Surrogate-model predictions

ML-HSE06 gives substitutional Cl on the O sublattice paired with a Zn_Zr substitution in monoclinic ZrO2 a binding energy (positive if they attract) (Cl_O(+3) + Zn_Zr(0) → Cl_O–Zn_Zr(+3)) of 1.94 eV.
ML-estimated HSE06 predicts that the Ga_O substitutional defect and substitutional La on the Zn site on neighbouring sites in wurtzite ZnO has a binding energy for all-neutral constituents of 2.31 eV.
ML-estimated HSE06 gives Mg on the Si sublattice in the first coordination shell of B at a site normally held by C in 4H-SiC (P63mc) a binding energy with pair and constituents neutral of 1.4 eV.
estimated HSE06 gives Zn on Ga's site next to interstitial Ni in zinc-blende GaAs (F-43m) a binding energy (positive if they attract) (Zn_Ga(-1) + Ni_i(+2) → Zn_Ga–Ni_i(+1)) of 0.81 eV.
ML-estimated HSE06 gives the Ga-on-F substitution with Mg occupying one Ca site as its nearest neighbour in fluorite CaF2 a binding energy with pair and constituents neutral of 1.02 eV.
surrogate HSE06 predicts that the As_B substitutional defect in the first coordination shell of Li on the B sublattice in bulk hexagonal BN has a complex binding energy for total charge -2 of 0.64 eV.
ML-estimated HSE06 gives Zr substituting for Al beside Si on the Al site in θ-Al2O3 (remark: shallow levels aren't counted) a location of ε(-1/-2) above the valence band edge of 6.32 eV.
estimated HSE06 predicts that B on La's site next to Ta on Al's site in rhombohedral LaAlO3 (remark: shallow levels aren't counted) has a -3/-4 level relative to the VBM of 5.2 eV.
ML-estimated HSE06 gives the B_Hf-Mg_Hf complex in Hf0.5Zr0.5O2 in hafnia's polar orthorhombic form, with Hf and Zr in alternate (001) planes (remark: shallow levels aren't counted) a transition level above valence band (0/-1) of 1.27 eV.
ML-HSE06 gives the Y_Ge substitutional defect with the Na interstitial as its nearest neighbour in α-quartz GeO2 a binding energy (Fermi level at mid-gap) of 1.09 eV.
ML-predicted HSE06 gives a S_O substitution beside P replacing a Si atom in α-quartz SiO2 (remark: shallow levels aren't counted) a +2/+1 level below the conduction band minimum of 7.76 eV.
surrogate HSE06 predicts that Ge at a site normally held by W in the first coordination shell of a vacancy left by a missing Se atom in bulk 2H-WSe2 has a binding energy (Fermi level at the valence band's top) of 0.49 eV.
ML-HSE06 gives B at a Hf site next to a La_Hf substitution in m-HfO2 a binding energy (positive if they attract) (Fermi level at the host's own trapped hole's level) of 1.36 eV.
estimated HSE06 gives Mg on the Ga site paired with Si on the N site in alpha-GaN a binding energy (positive if they attract) (Mg_Ga(-1) + Si_N(+3) → Mg_Ga–Si_N(+2)) of 2.19 eV.
surrogate HSE06 predicts that a complex of Fe replacing an In atom and N replacing a P atom in zinc-blende InP (F-43m) has a binding energy (positive if they attract) (Fe_In(-1) + N_P(0) → Fe_In–N_P(-1)) of 0.15 eV.
estimated HSE06 predicts that As on C's site next to Sb on C's site in C (Fd-3m) has a binding energy (positive if they attract) (As_C(0) + Sb_C(+1) → As_C–Sb_C(+1)) of -1.84 eV.
surrogate HSE06 predicts that a single Sb atom replacing Al and an extra H atom between lattice sites side by side in wurtzite AlN (P63mc) (remark: shallow levels aren't counted) has a thermodynamic charge transition level (+1/0) from the valence band of 4.28 eV.
ML-HSE06 predicts that the Y_O-C_i pair in bixbyite Y2O3 has a binding energy (positive if they attract) (Y_O(0) + C_i(-1) → Y_O–C_i(-1)) of 2.65 eV.
ML-predicted r2SCAN predicts that F on interstitial sites in Ta (Im-3m) (bcc) has an activation energy for migration of 0.73 eV.
estimated HSE06 gives Sr_Ga–V_Ga pair, q = -4 in Ga2O3 (C2/m) (β-phase) a migration barrier of 2.34 eV.
ML-predicted HSE06 gives the Mg_Ti-Sn_Ti complex in anatase (TiO2) (remark: shallow levels aren't counted) a transition level for 0/-2 relative to the VBM of 1.18 eV.
estimated HSE06 gives In on Ge's site next to interstitial Co in germanium a charge-neutral pair binding energy of 1.13 eV.
estimated HSE06 gives interstitial Cr next to P occupying one O site in c-In2O3 a E_B (neutral) of 1.6 eV.
estimated HSE06 predicts that a complex of magnesium replacing a hafnium atom and a Sc_Si substitution in hafnon (HfSiO4) has a defect-pair binding energy for Mg_Hf(0) + Sc_Si(+1) → Mg_Hf–Sc_Si(+1) of 1.28 eV.